According to ML-r²SCAN+U shifted to the HSE06 gap, Cr2O3F2 (P2/c) has a birefringence at long wavelengths of 0.57.